Estimates for ideal, clean interfaces

estimated r2SCAN+rVV10 run on Cmce Bi2TeO6(110) on Pnma GdAlO3(110) finished: work of separation W_sep = 2.87 J/m^2
estimated r2SCAN+rVV10 run on ZrW2(111) [Fd-3m] deposited on PbTe(110) [Fm-3m] (remark: this method failed a lab check: work of separation) finished: work of separation W_sep = 2.19 J/m^2
estimated r2SCAN+rVV10 run on Ba2ZnO3(001) [C2/c] deposited on Si(100) [Fd-3m] finished: work of separation W_sep = 1.45 J/m^2
estimated r2SCAN+rVV10 run on TaN-terminated Ta2N(11−21)/Ni(001) interface (remark: this method has passed no lab check, and failed one on pairs that react) finished: work of separation W_sep = 4.82 J/m^2
estimated r2SCAN+rVV10 run on BaMoO3(100) [Pm-3m] deposited on CdS(100) [F-43m] (remark: this method failed a lab check: work of separation) finished: work of separation W_sep = 1.5 J/m^2
estimated r2SCAN+rVV10 run on AuSn(0001) [P63/mmc] deposited on YPd3(111) [Pm-3m] finished: work of separation W_sep = 2.48 J/m^2
estimated r2SCAN+rVV10 run on DyH2(111) [Fm-3m] deposited on Pm(0001) [P63/mmc] finished: work of separation W_sep = 1.9 J/m^2
estimated r2SCAN+rVV10 run on TaNi2(001) [I4/mmm] deposited on NiSi(111) [Pnma] finished: work of separation W_sep = 4.15 J/m^2
estimated r2SCAN+rVV10 run on Ni3C(11-23) [R-3c] deposited on Ir(111) [Fm-3m] finished: work of separation W_sep = 4.76 J/m^2
estimated r2SCAN+rVV10 run on CoCr2O4(100) [Fd-3m] deposited on MgO(100) [Fm-3m] finished: work of separation W_sep = 1.32 J/m^2
estimated r2SCAN+rVV10 run on TiAl3(001) [I4/mmm] deposited on Nb3Pt(100) [Pm-3n] finished: work of separation W_sep = 4.41 J/m^2
estimated r2SCAN+rVV10 run on Fm-3m Co2FeAl(111) on P-6m2 WN(10-12) finished: work of separation W_sep = 5.27 J/m^2
estimated r2SCAN+rVV10 run on Nb4O5(100) [P42/nmc] deposited on HoTl(110) [Pm-3m] finished: work of separation W_sep = 2.96 J/m^2
estimated r2SCAN+rVV10 run on W2C(101) [Pbcn] deposited on Ir2P(111) [Fm-3m] finished: work of separation W_sep = 4.42 J/m^2
estimated r2SCAN+rVV10 run on SrNbO3(100) [Pnma] deposited on CuAlSe2(110) [I-42d] (remark: this method failed a lab check: work of separation) finished: work of separation W_sep = 1.35 J/m^2
estimated r2SCAN+rVV10 run on P63mc GaN(11-20) on P-4m2 Ga2AsP(100) [zincblende (110)] finished: work of separation W_sep = 1.36 J/m^2